Estimates, from a fitted model

Each compound, then its ML-estimated atomic volume [Å³ per atom]
C9Ag5ISO2 = 17.45
Li1.6Na0.4Ni12P7 = 12.18
Nd3Gd9Te21Cr2 = 29.4
KY2CuSe4 = 25.3
TmSc2 = 26.6
LuPZnO = 16.02
TmCrS4 (I41/amd, No. 141) = 20.0
YCl3O12 = 13.53
Ca4PSbO = 23.7
P2MgO6 = 11.58
Pr10Ga5Br4 = 27.7
Ba2PbS4 = 28.9
Al2Pd = 16.73
CeCu3H2N9O5 (Fmm2, No. 42) = 12.31
Co0.1Fe0.9Si = 11.37
BH4In6OCl3N2 = 18.59